Within ML-r2SCAN meta-GGA, Th$_{10}$Al$_{3}$In$_{2}$Fe$_{6}$Ir$_{9}$ [P4/mmm] is found to have a ħω_p of 2.27 eV.

Within ML-r2SCAN, from the Fermi surface, Ca2Y9NiSn3 [P-4m2] is found to have a ⟨ħω_p⟩ of 1.56 eV.

GeIrPdSe [P$\bar{1}$] was studied in ML-r2SCAN meta-GGA, where its ħω_p equals 2.70 eV.

MgHfZrN$_{3}$ [C2/m] was studied in ML-r2SCAN meta-GGA, where its ħω_p equals 4.97 eV.

Ti$_{2}$VRhW$_{4}$ [I4/m] was studied in ML-r2SCAN meta-GGA, where its ħω_p equals 4.18 eV.

Within ML-r2SCAN meta-GGA, MgZr$_{2}$Zn$_{3}$ [P4/mmm] is found to have a ħω_p of 3.51 eV.

Within ML-r2SCAN meta-GGA, La2Pt4ZnFe3 [P-4m2] is found to have a ħω_p of 2.73 eV.

Y$_{4}$Pt$_{3}$Au [Pmm2] was studied in ML-r2SCAN meta-GGA, where its ħω_p equals 4.24 eV.

NdMn$_{12}$ [I$\bar{4}$m2] was studied in ML-r2SCAN meta-GGA, where its ħω_p equals 1.23 eV.

Within ML-r2SCAN meta-GGA, MnNi$_{14}$Zn [Amm2] is found to have a ħω_p of 5.19 eV.

LiMg$_{3}$PtO$_{6}$ [R$\bar{3}$c] was studied in ML-r2SCAN meta-GGA, where its ħω_p equals 1.46 eV.

Within ML-r2SCAN meta-GGA, Sr$_{4}$InP [P4/mmm] is found to have a ħω_p of 1.49 eV.

La$_{3}$Al$_{13}$Co$_{3}$Cu$_{4}$ [Pmma] was studied in ML-r2SCAN meta-GGA, where its ħω_p equals 2.74 eV.

V6Mo5Sb [R-3m] was studied in ML-r2SCAN meta-GGA, where its ħω_p equals 3.20 eV.

Li2RhIn [F-43m] was studied in ML-r2SCAN meta-GGA, where its ħω_p equals 6.45 eV.

Within ML-r2SCAN meta-GGA, La$_{3}$Cu$_{2}$B$_{2}$C$_{3}$ [I4/mmm] is found to have a ħω_p of 3.72 eV.

PtThBi$_{2}$ [Cm] was studied in ML-r2SCAN, from the Fermi surface, where its ⟨ħω_p⟩ equals 3.00 eV.

Within ML-r2SCAN meta-GGA, CrVS$_{3}$ [R$\bar{3}$] is found to have a ħω_p of 0.48 eV.

ScFeIrP$_{2}$ [I$\bar{4}$m2] was studied in ML-r2SCAN meta-GGA, where its ħω_p equals 3.34 eV.

Ca$_{3}$Pt$_{2}$Ge$_{2}$ [Pbcm] was studied in ML-r2SCAN meta-GGA, where its ħω_p equals 2.09 eV.

Sr$_{2}$AlCuPd [P$\bar{3}$m1] was studied in ML-r2SCAN meta-GGA, where its ħω_p equals 4.16 eV.

K$_{3}$NiHg$_{4}$PtAu$_{3}$ [P6$_{3}$/mmc] was studied in ML-r2SCAN meta-GGA, where its ħω_p equals 3.38 eV.

Within ML-r2SCAN meta-GGA, TaTi$_{7}$CrIn$_{3}$Ni$_{12}$ [Pm] is found to have a ħω_p of 2.09 eV.

Within ML-r2SCAN meta-GGA, Ca$_{2}$Rh$_{8}$Ta [Amm2] is found to have a ħω_p of 3.67 eV.